Throughout this document, values are a machine-learned model's estimates of what the named functional would produce, not calculations or measurements. Some random noise has been added.

If you need the pair binding energy for neutral defects (positive if bound) for a Mn$_\text{Ge}$-N$_\text{i}$ pair in zincblende Si$_{0.5}$Ge$_{0.5}$ (F$\bar{4}$3m, ordered alloy), ML-estimated DFT-HSE06 gives 2.32 eV.
Using ML-estimated DFT-HSE06, we find that the binding energy of the complex (isolated defects minus complex) for neutral pair from neutral constituents for an arsenic–arsenic defect pair (As_Si–As_Si) in zincblende Si₀.₅Ge₀.₅ (ordered alloy phase) is 0.9 eV.
If you need the binding energy (positive if they attract) (between neutral defects) for Si-site Al paired with Si-site S in zinc blende Si₀.₅Ge₀.₅ (F4̄3m, #216, compositionally ordered alloy), ML-estimated DFT-HSE06 gives 1.21 eV.
Applied to a vacant site bordered by four Mg in substitutional positions in Si-I with an extra Pd atom between lattice sites attached, ML-estimated DFT-HSE06 gives the interstitial detachment energy (cost of moving the added interstitial far from the cluster, all species neutral) as 3.07 eV.
We report the ML-estimated DFT-HSE06 binding energy (positive if they attract) (between neutral defects) for a vacancy of Ge next to N on Si's site in zinc-blende SiGe (F-43m, an ordered alloy) as about 1.7 eV.
Next is a Zrᵢ-Cu_{Ge} pair in Ge, where ML-estimated DFT-HSE06 puts the E_bind (neutral defects, energy released on pairing) at about 2.2 eV.
Method: ML-estimated DFT-HSE06; property: pair binding energy (isolated defects minus complex) for neutral defects; structure: a Li_Ge-Br_Si pair in zinc-blende SiGe (an ordered alloy); value: 3.85 eV.
Result for the gallium-carbon pair (Ga$_{Si}$–C$_{Si}$) in zinc-blende SiGe (F$\bar{4}$3m, no. 216, ordered arrangement of the alloy atoms), ML-estimated DFT-HSE06 level, binding energy E$_{b}$ (neutral defects, energy released on pairing): about 0.3 eV.
The ML-estimated DFT-HSE06 result for the interstitial binding energy (relative to the existing neutral cluster and a distant neutral interstitial, positive if bound) of a cluster of two Be substituted next to a vacancy in diamond-cubic germanium (Fd-3m) with an interstitial Pd atom attached is 2.8 eV.
Going by ML-estimated DFT-HSE06, the capture energy (drop in energy on adding one neutral interstitial to the neutral cluster) for a single B interstitial added to the dopant-decorated vacancy Al2V in diamond cubic Si (Fd-3m) should be about 5.4 eV.
In this work, the pair binding energy (neutral defects, isolated defects minus complex) for the silver-titanium pair (AgGe–TiGe) in diamond-cubic Ge at the ML-estimated DFT-HSE06 level is about 0.6 eV.
Method: ML-estimated DFT-HSE06; property: interstitial-to-cluster binding energy; structure: an interstitial Au atom trapped by a dopant-vacancy complex of composition In4V in diamond-cubic germanium (#227) (remark: all defects neutral); value: 2.3 eV.
The ML-estimated DFT-HSE06 prediction for the interstitial trapping energy of the complex formed when interstitial Pt joins the vacancy-dopant cluster Te3V in diamond cubic elemental silicon (Fd-3m) (remark: all defects neutral) is 1.4 eV.
For interstitial Cr next to interstitial Sc in zinc-blende SiGe (F-43m, an ordered alloy), the association energy (neutral defects, > 0 is attractive) at the ML-estimated DFT-HSE06 level of theory is about 0.7 eV.
With ML-estimated DFT-HSE06, the association energy for neutral defects (positive means attraction) for the F-Co pair ($\mathrm{F_{Ge}}$–$\mathrm{Co_{i}}$) in germanium (Ge) is 1.9 eV.
Property: stepwise interstitial binding energy; system: an interstitial W atom attached to a vacancy whose nearest neighbours include one P in Ge (remark: all defects neutral); ML-estimated DFT-HSE06 value: 3.57 eV.
Here the binding energy E_b for neutral defects (positive = bound) for interstitial B next to interstitial Co in zinc-blende SiGe (F-43m, an ordered alloy) is given by ML-estimated DFT-HSE06 as 2.11 eV.
